Wherever a method is named below, the value is a machine-learned estimate of what it would give, not a calculation or measurement. Some random noise has been added.

For reference, the ML-DFT-r2SCAN relaxed interfacial work of separation for the NiAl(110)/MgF2(110) junction incorporating a sheet density of 1.1e15 Cr atoms per cm² (remark: not checked against measurements) is 0.5 J m-2.
[ML-r2SCAN+rVV10] The separation energy per unit area (after relaxation, impurity kept on the side that minimizes the energy) for the Mg(0001)/NbC(001) stack with a sheet density of 7.3e14 Cl atoms per cm² between the layers (remark: this method has passed no lab check, and failed one on pairs that react) is 0.75 J m-2.
Method: ML-r2SCAN+rVV10; property: relaxed work of separation (cost per unit area of detaching the film, with the impurity on the more favourable face); structure: Nb(110)/HfSi(210) with an amount of F equivalent to 3/4 ML between film and substrate (remark: this method has passed no lab check, and failed one on pairs that react); value: 1.2 J m-2.
When Sn(100) bonded to Mo2N(100) with a sheet density of 7.9e14 B atoms per cm² in between (remark: this method has passed no lab check, and failed one on pairs that react) is treated with ML-r2SCAN+rVV10, the work of separation after relaxation is 1.6 J m-2.
Method: ML-DFT-r2SCAN; property: relaxed film-substrate work of separation; structure: Cu(111) on MoB2(10-14) with a sheet density of 2.9e14 C atoms per cm² where the two meet (remark: not checked against measurements); value: 2.18 J m-2.
Note that the ML-r2SCAN+rVV10 work of separation for Si-ended La2SiO5(010) covered first with N at 1/3 monolayer coverage and then with Rh(111) (remark: this method failed a lab check: a work of adhesion's change between two substrates) is about 0.9 J m-2.
For Rh(111)/TiSi(110) with 1/3 ML of F between film and substrate (remark: this method has passed no lab check, and failed one on pairs that react), the relaxed interfacial work of separation expected from ML-r2SCAN+rVV10 is about 3.21 J m-2.
